Neural-network predictions for real and hypothetical materials:

- orthorhombic K₂PtS₂(001) with a trigonal Er₂O₂Se(0001) overlayer: ML-r2SCAN+rVV10 with HSE06 band edges (remark: 4f levels left out) valence-band offset (Er₂O₂Se minus K₂PtS₂) -1.32 eV
- Fm-3m PbSe(111) on Pm-3m KZnF3(100), fit 4: ML-r2SCAN+rVV10 with HSE06 band edges valence-band offset (PbSe minus KZnF₃) 3.76 eV
- rhombohedral RbLaSe₂(101̄4) with a tetragonal BiOF(001) overlayer: ML-r2SCAN+rVV10 with HSE06 band edges valence-band offset (BiOF minus RbLaSe₂) -2.54 eV
- F-43m ScPtSb(110) on Pnma LaYO3(001): ML-r2SCAN+rVV10 with HSE06 band edges valence-band offset (ScPtSb minus LaYO₃) 3.55 eV